# Machine-learning estimates for materials that may not exist (not first-principles results)

We ran ML-r²SCAN+U+rVV10, with HSE06's ε∞ on CuCdCaO3 (P-1) and found that its static εr is 13.

When TiS on Ge(110) is calculated with ML-r²SCAN with HSE06 band edges (remark: this method failed a lab check), the electron Schottky barrier is 0.6 eV.

When the (110) surface of MgPtAl (Pnma) is calculated with ML-RPBE, the energy of hydrogen adsorption with the revised Perdew–Burke–Ernzerhof (RPBE) functional is -0.2 eV.

We ran ML-DFT-r2SCAN on the (107) surface of Zn2Au5 (I4/mmm) and found that its γ_surf is 0.9 J m⁻².

We ran ML-DFT-r2SCAN on Cu2Ta4O11 (P21/c) and found that its incompressibility is 191 GPa.

When PtSe2 (Pnma) (at 300 K) is calculated with ML-DFT-r2SCAN, the lattice thermal conductivity κ_pure of isotopically pure material is 22 W/m-K.

We ran ML-DFT-r2SCAN on Bi2InBa3 (Cmcm) and found that its formation energy per atom is -1.0 eV/atom.

When Tm2Ge3IrSe8O4 (Pna2_1) is calculated with ML-DFT-r2SCAN (remark: without LO-TO splitting), the top zone-centre optical mode is 702 cm-1.

We ran ML-r²SCAN with hybrid band edges on a-Al0.9Si0.1N1.03 on a GaN substrate (remark: a learned potential made the glass; this method failed a lab check) and found that its conduction band offset Ec(Al0.9Si0.1N1.03) − Ec(GaN) is 1.1 eV.

When the point defect V_O in Lu2O3 (Ia-3) is calculated with ML-DD-RSH-CAM (remark: further charges may be stable), the E(0/+) - E_VBM is 5.0 eV.

When BiF3 (Pm-3n) is calculated with ML-DFT-r2SCAN, the electronic part of the relative permittivity at the r²SCAN level is 3.4.

We ran ML-DFT-HSE06 on Hg6V2Al3Rb3S14 (P3) and found that its predicted bandgap is 1.6 eV.